Approximate values from a learned model for known or invented materials

(Cs,Sr)Ox-inserted amorphous SiO2/HfO2 (inserted cations: 75% Cs, 25% Sr) by ML-r2SCAN (remark: a learned potential made the glass; this method failed a lab check; the HfO2 is largely crystalline) -> ΔVt -2.056 V
(Tm,Ti)Ox-inserted amorphous SiO2/HfO2 (inserted cations: 75% Tm, 25% Ti) by ML-r2SCAN (remark: a learned potential made the glass; this method failed a lab check; the HfO2 is largely crystalline) -> ΔVt -0.160 V
amorphous SiO2/HfO2 stack with a layer of boron oxide by ML-r2SCAN (remark: a learned potential made the glass; this method failed a lab check; the HfO2 is largely crystalline) -> ΔVt -0.140 V
(La,Na)Ox-inserted amorphous SiO2/HfO2 at a cation dose of 10.9×10¹⁴ cm⁻² (50% La, 50% Na) by ML-r2SCAN (remark: a learned potential made the glass; this method failed a lab check; the HfO2 is largely crystalline) -> ΔVt -1.200 V
(Gd,W)Ox-inserted amorphous SiO2/HfO2 (inserted cations: 50% Gd, 50% W) by ML-r2SCAN (remark: a learned potential made the glass; this method failed a lab check; the HfO2 is largely crystalline) -> ΔVt -0.251 V
(Na,Ta)Ox-inserted amorphous SiO2/HfO2 (inserted cations: 75% Na, 25% Ta) by ML-r2SCAN (remark: a learned potential made the glass; this method failed a lab check; the HfO2 is largely crystalline) -> ΔVt -1.332 V
(Po,Na)Ox-inserted amorphous SiO2/HfO2 (inserted cations: 75% Po, 25% Na) by ML-r2SCAN (remark: a learned potential made the glass; this method failed a lab check; the HfO2 is largely crystalline) -> ΔVt -1.040 V
(Zr,Y)Ox-inserted amorphous SiO2/HfO2 (inserted cations: 75% Zr, 25% Y) by ML-r2SCAN (remark: a learned potential made the glass; this method failed a lab check; the HfO2 is largely crystalline) -> ΔVt -0.152 V
(Tl,Y)Ox-inserted amorphous SiO2/HfO2 (inserted cations: 75% Tl, 25% Y) by ML-r2SCAN (remark: a learned potential made the glass; this method failed a lab check; the HfO2 is largely crystalline) -> ΔVt -1.024 V
(La,Ti)Ox-inserted amorphous SiO2/HfO2 (inserted cations: 75% La, 25% Ti) by ML-r2SCAN (remark: a learned potential made the glass; this method failed a lab check; the HfO2 is largely crystalline) -> ΔVt -0.496 V
(Yb,Gd)Ox-inserted amorphous SiO2/HfO2 (inserted cations: 75% Yb, 25% Gd) by ML-r2SCAN (remark: a learned potential made the glass; this method failed a lab check; the HfO2 is largely crystalline) -> ΔVt -0.326 V
amorphous SiO2/HfO2 stack with a layer of thorium oxide by ML-r2SCAN (remark: a learned potential made the glass; this method failed a lab check; the HfO2 is largely crystalline) -> ΔVt -0.413 V
(Al,Sn)Ox-inserted amorphous SiO2/HfO2 (inserted cations: 50% Al, 50% Sn) by ML-r2SCAN (remark: a learned potential made the glass; this method failed a lab check; the HfO2 is largely crystalline) -> ΔVt 0.047 V
(Ga,Y)Ox-inserted amorphous SiO2/HfO2 (inserted cations: 50% Ga, 50% Y) by ML-r2SCAN (remark: a learned potential made the glass; this method failed a lab check; the HfO2 is largely crystalline) -> ΔVt -0.173 V
(Mo,Tm)Ox-inserted amorphous SiO2/HfO2 (inserted cations: 50% Mo, 50% Tm) by ML-r2SCAN (remark: a learned potential made the glass; this method failed a lab check; the HfO2 is largely crystalline) -> ΔVt -0.130 V
amorphous SiO2/HfO2 with an oxide layer of 75% Ra and 25% Mo by ML-r2SCAN (remark: a learned potential made the glass; this method failed a lab check; the HfO2 is largely crystalline) -> ΔVt -1.029 V
(Mo,W)Ox-inserted amorphous SiO2/HfO2 (inserted cations: 50% Mo, 50% W) by ML-r2SCAN (remark: a learned potential made the glass; this method failed a lab check; the HfO2 is largely crystalline) -> ΔVt -0.217 V
(Be,Ge)Ox-inserted amorphous SiO2/HfO2 (inserted cations: 50% Be, 50% Ge) by ML-r2SCAN (remark: a learned potential made the glass; this method failed a lab check; the HfO2 is largely crystalline) -> ΔVt 0.089 V
(Ce,W)Ox-inserted amorphous SiO2/HfO2 (inserted cations: 50% Ce, 50% W) by ML-r2SCAN (remark: a learned potential made the glass; this method failed a lab check; the HfO2 is largely crystalline) -> ΔVt -0.474 V
(Eu,Sr)Ox-inserted amorphous SiO2/HfO2 (inserted cations: 75% Eu, 25% Sr) by ML-r2SCAN (remark: a learned potential made the glass; this method failed a lab check; the HfO2 is largely crystalline) -> ΔVt -0.622 V
amorphous SiO2/HfO2 with an oxide layer of 50% Gd and 50% La by ML-r2SCAN (remark: a learned potential made the glass; this method failed a lab check; the HfO2 is largely crystalline) -> ΔVt -0.561 V
(B,Th)Ox-inserted amorphous SiO2/HfO2 (inserted cations: 75% B, 25% Th) by ML-r2SCAN (remark: a learned potential made the glass; this method failed a lab check; the HfO2 is largely crystalline) -> ΔVt -0.261 V
amorphous SiO2/HfO2 with an oxide layer of 50% La and 50% Sr by ML-r2SCAN (remark: a learned potential made the glass; this method failed a lab check; the HfO2 is largely crystalline) -> ΔVt -0.957 V
(Ce,V)Ox-inserted amorphous SiO2/HfO2 (inserted cations: 75% Ce, 25% V) by ML-r2SCAN (remark: a learned potential made the glass; this method failed a lab check; the HfO2 is largely crystalline) -> ΔVt -0.469 V